pyrochlore O7Pt2Sm2(111) slab by an ML model of the study of adsorption in HSE06+D4 (starting from r²SCAN's structures) → HSE06-D4 adsorption energy of OH -0.17 eV
orthorhombic IrNiY(101) slab (Pnma, no. 62) by an ML model of the study of adsorption in HSE06 (starting from r²SCAN's structures) → hydrogen adsorption energy calculated with the HSE06 hybrid functional -0.97 eV
LaHoGa2O6 (P21/m), (121) surface by an ML model of the study of adsorption in HSE06 (starting from r²SCAN's structures) → OH adsorption energy (HSE06) 1.08 eV
HfRu (Cmcm), (131) surface by ML-BEEF-vdW, on RPBE's structures → ΔE_ads of O* (DFT, BEEF-vdW) -2.20 eV
orthorhombic Au4Cu6Pd2Sc(001) slab (Immm, no. 71) by ML-r²SCAN → DFT-r2SCAN adsorption energy of atomic hydrogen -0.32 eV
monoclinic AgHgSe(20-1) slab (C2/m, no. 12) by an ML model of the study of adsorption in HSE06 (starting from r²SCAN's structures) → CO adsorption energy (HSE06) -0.06 eV
tetragonal Cu7NiO8(001) slab (P4/mmm, no. 123) by an ML model of the study of adsorption in HSE06 (starting from r²SCAN's structures) → OH adsorption energy (HSE06) 0.91 eV
rhombohedral C2HfNb(10-14) slab (R-3m, no. 166) by ML-r²SCAN → DFT-r2SCAN adsorption energy of atomic nitrogen 0.09 eV
tetragonal Ni15Ti4Zn(100) slab (P4/mmm, no. 123) by ML-RPBE → DFT (RPBE) adsorption energy for C* 1.70 eV
orthorhombic AlCoTe(013) slab (Pnma, no. 62) by ML-RPBE → adsorption energy of CO calculated with the RPBE functional -1.58 eV
cubic CdMn2Te4(100) slab (Fd-3m, no. 227) by ML-RPBE → adsorption energy of CO calculated with the RPBE functional -0.23 eV
TiAs2Te6 (C2/m), (131) surface by ML-RPBE → DFT (RPBE) adsorption energy for H* 0.29 eV
rhombohedral InTeZn(0001) slab (R-3m, no. 166) by an ML model of the study of adsorption in HSE06 (starting from r²SCAN+rVV10's structures) → oxygen adsorption energy calculated with the HSE06 hybrid functional 1.98 eV
Lu2Mn12P7 (P-6), (10-10) surface by an ML model of the study of adsorption in HSE06+D4 (starting from r²SCAN+rVV10's structures) → HSE06+D4 adsorption energy of sulfur -2.97 eV
orthorhombic CoS15Zn15(010) slab (Pmn21, no. 31) by an ML model of the study of adsorption in HSE06 (starting from r²SCAN's structures) → sulfur adsorption energy calculated with the HSE06 hybrid functional 0.76 eV
tetragonal TbS2 (terbium disulfide) (P4/nmm, no. 129), (100) surface by ML-RPBE → adsorption energy of CH3 calculated with the RPBE functional 1.13 eV